Output of a DFT surrogate for real and hypothetical materials

When ML WS2 contacted by Sb(0001) is calculated with ML-r²SCAN+rVV10 with HSE06 band edges (remark: this method failed a lab check), the electron barrier is 0.4 eV.

We ran ML-r²SCAN+rVV10 with HSE06 band edges on ML MoS2 contacted by NiTe2 (remark: this method failed a lab check) and found that its electron barrier is 0.5 eV.

When ML HfS2 contacted by Ta(110) is calculated with ML-r²SCAN+rVV10 with HSE06 band edges (remark: this method failed a lab check), the electron barrier is 0.5 eV.

When ML PtS2 contacted by Sn(101) is calculated with ML-r²SCAN+rVV10 with HSE06 band edges (remark: this method failed a lab check), the electron barrier is 0.8 eV.

We ran ML-r²SCAN+rVV10 with HSE06 band edges on ML GeS contacted by PtTe (remark: this method failed a lab check) and found that its electron barrier is 1.6 eV.

We ran ML-r²SCAN+rVV10 with HSE06 band edges on ML h-BN contacted by Nb(110) (remark: this method failed a lab check) and found that its electron barrier is 1.9 eV.

We ran ML-r²SCAN+rVV10 with HSE06 band edges on ML BiOI contacted by TaC(100) (remark: this method failed a lab check) and found that its electron barrier is -0.6 eV.

When ML MoTe2 contacted by Zn(10-10) is calculated with ML-r²SCAN+rVV10 with HSE06 band edges (remark: this method failed a lab check), the electron barrier is 0.6 eV.

We ran ML-r²SCAN+rVV10 with HSE06 band edges on ML PbI2 contacted by W(100) (remark: this method failed a lab check) and found that its electron barrier is 1.2 eV.

When ML Bi2Te3 contacted by Td-WTe2 is calculated with ML-r²SCAN+rVV10 with HSE06 band edges (remark: this method failed a lab check), the electron barrier is -0.3 eV.

When ML MoSe2 contacted by Cu(111) is calculated with ML-r²SCAN+rVV10 with HSE06 band edges (remark: this method failed a lab check), the electron barrier is 0.6 eV.

We ran ML-r²SCAN+rVV10 with HSE06 band edges on ML PtSe2 contacted by VTe2 (remark: this method failed a lab check) and found that its electron barrier is 0.8 eV.